Surrogate-model predictions

According to ML-predicted r²SCAN+rVV10, P63/mcm Hf5Si3(10-10) on Fd-3m ZrW2(110) has a work of separation of 6.2 J/m^2. At the ML-predicted r²SCAN+rVV10 level, Fm3̄m DyH₂ (111) deposited on Fm3̄m ZrN (100) shows a work of separation of 1.7 J/m^2. At the ML-predicted r²SCAN+rVV10 level, Fm3̄m HoS (100) deposited on I4/mcm Cr₅B₃ (001) shows a work of separation of 3.1 J/m^2. At the ML-predicted r²SCAN+rVV10 level, Pnma Ru₂Si (010) deposited on I222 Ag₂BaSnS₄ (100) (remark: this method failed a lab check: work of separation) shows a work of separation of 1.9 J/m^2.